Estimates, from a fitted model

# ML-estimated static dielectric constant
RbCaVO4 is 9.0
EuNbGeO6 is 19.7
Hf3Ti2(BaO3)5 is 58
Mg0.83Be0.17O [Fm-3m] is 9.9
CoI3 is 6.5
NiS1.9Se0.1 is 12.5
LiNb0.91Sb0.09O3 is 36.1
Ba0.261Sr0.0461Eu0.692Ti1.01O2.95 is 135
MnMg(MoO3)2 is 14.9
Eu4Sc2O9 is 17.8
Ca3Ta2NiO9 is 22.6
BaSm2Ta2O9 is 34.7
Ba1.92Nd0.04Ce0.04Mn0.02Mg0.98Ge2O7 is 8.8
SrZrNb2O8 is 32.1
Ba3MoSe6 [P3_121] is 15.9
Na3BSb0.08As1.92 [C2/c] is 10.8